Within ML-r2SCAN+rVV10 with HSE06 band edges, L21 Co2FeAl(111) deposited on cubic silicon(111) (remark: this method failed a lab check) is found to have an electron Schottky barrier of 0.41 eV.